Q: What does ML-r2SCAN with HSE06 band edges give for an Y$_5$Si$_3$ contact on 3C-SiC (100) (remark: this method failed a lab check)?
A: The electron barrier height is 0.4 eV.

Q: What does ML-r2SCAN with HSE06 band edges give for a TiPdGe contact on CdTe (001) (remark: this method failed a lab check)?
A: The electron barrier height is 0.4 eV.